Within ML-HSE06, SrCaY4Sb2O7F7 (P-1, No. 2) is found to have an electronic permittivity of 3.44.

Within ML-r²SCAN, TbSc4Al8 (P-6m2, No. 187) is found to have a phonon-limited resistivity at 300 K of 31.3 μΩ cm.

the Ca3Si2As4(0 1 0) surface (P2_1/c, No. 14) (from the bulk band edges) was studied in ML-HSE06, where its ionization energy equals 4.66 eV.

the ScAu/3C-SiC(110) interface was studied in ML-r²SCAN, where its interface energy equals 1.65 J/m².

Ba4CeZr3O12 (Im-3m, No. 229) was studied in ML-r²SCAN, where its electron effective mass equals 26.8 electron masses.

Np2Zn17 (R-3m, No. 166) was studied in ML-r²SCAN, where its plasma frequency equals 3.10 eV.

La17Al3Ga29Pd21 (P6_3/mmc, No. 194) was studied in ML-r²SCAN, where its plasma frequency equals 2.17 eV.

Within ML-r2SCAN and r2SCAN+rVV10, ordered Mg0.25Cd0.25Hg0.5Se0.5S0.5 (C2/c, No. 15) is found to have a static dielectric constant of 14.2.

Fm-3m Na2Se(110) on P63mc ZnO(0001)B, fit 3 was studied in ML-r2SCAN+rVV10 with HSE06 band edges, where its valence offset (film less substrate) equals 0.85 eV.

Within ML-r2SCAN+rVV10, cubic SrZrO3(110) covered by L12 HfIr3(111) (remark: this method failed a lab check) is found to have a work of separation of 2.12 J/m².

Within ML-r2SCAN0, Sr26ScO26N (I4mm, No. 107) is found to have an estimated band gap of 4.30 eV.

the Ni3Mo7O20(1 1 3) surface (Cmmm, No. 65) was studied in ML-r²SCAN, where its surface energy equals 1.06 J/m².

Within ML-r²SCAN, the Na2LiRh2O4F6·2H2O(2 1 -1) surface (P2_1/c, No. 14) (from the bulk band edges) is found to have an ionization energy of 6.26 eV.

Sr15Fe2Ti8O35 (C2/c) was studied in ML-HSE06, where its estimated band gap equals 1.79 eV.

Within ML-r²SCAN, the interface between crystalline Pt3HfC4 and a-ZrO2, with 4.5 interfacial O atoms per nm² (remark: a learned potential made the glass; this method failed a lab check) is found to have an effective work function of 4.21 eV.

Within ML-r²SCAN, NiSiO3 (Pnma, No. 62) is found to have a bulk modulus of 212 GPa.

Within ML-HSE06 with spin-orbit coupling where it matters, averaged at 300 K, over all directions, Al3Ga3As4Se11S4 (P1, No. 1) is found to have a mean hole mass in HSE06 of 1.74 mₑ.

Within ML-r²SCAN, the (110) surface of W2V3Si4 (P21/c) is found to have a work function of 4.52 eV.

Sr6Bi3HI2F (P63/mcm) was studied in ML-r2SCAN+rVV10, where its estimated band gap equals 0.00 eV.

R-3 CaMgC2O6(10-14) on Fm-3m SnTe(110) was studied in ML-r2SCAN+rVV10 with HSE06 band edges, where its valence offset (film less substrate) equals -4.10 eV.

Within ML-r²SCAN, the point defect V_Cs^× in Cs4CuAlTe4 (I222, No. 23) (under cesium-rich conditions) is found to have a formation energy of 2.42 eV.

Ca3La2Zn10Rh15 (P-6m2, No. 187) was studied in ML-r2SCAN+rVV10, where its estimated band gap equals 0.00 eV.

Within ML-r²SCAN, amorphous Te33.9La2.5O47.7N15.9 (remark: a learned potential made the glass) is found to have an estimated gap with tail states of 1.94 eV.

the interface between crystalline TcN and a-HfSiO4, with 2 interfacial O atoms per nm² was studied in ML-r²SCAN (remark: a learned potential made the glass), where its unrelaxed work of separation equals 1.75 J/m².

Within ML-r²SCAN, amorphous iron-nickel-zirconium-boron (83 at.% Fe, 5 at.% Ni, 5 at.% Zr and 7 at.% B) (remark: a learned potential made the glass; the modulus is about 15% above a fully relaxed glass's) is found to have a Young's modulus of 142 GPa.

amorphous Ta-Ti-W-O (cation ratio Ta:Ti:W = 55:25:20) was studied in ML-r2SCAN+rVV10 (remark: a learned potential made the glass), where its density equals 6.36 g/cm³.

Within ML-r²SCAN, TiGaTc2 (Fm-3m, No. 225) is found to have a phonon-limited resistivity at 300 K of 38.1 μΩ cm.

Cu6C2GeSb3 (C2/m, No. 12) was studied in ML-r²SCAN, where its plasma frequency equals 5.05 eV.

Within ML-r²SCAN, a dilute Si impurity in Mn (I-43m, No. 217) is found to have a heat of solution from its element of -0.95 eV.

The (110) surface of Ti3CoTe (P21/m) was studied in ML-r²SCAN, where its work function equals 3.78 eV.

Na2IrF6 (P-31m) was studied in ML-r²SCAN (remark: without LO-TO splitting), where its highest zone-center phonon equals 590 cm⁻¹.

Within ML-r2SCAN+rVV10 with HSE06 band edges, WSSe monolayer (Se side down) on a PtTe electrode (remark: this method failed a lab check) is found to have an electron barrier of 1.44 eV.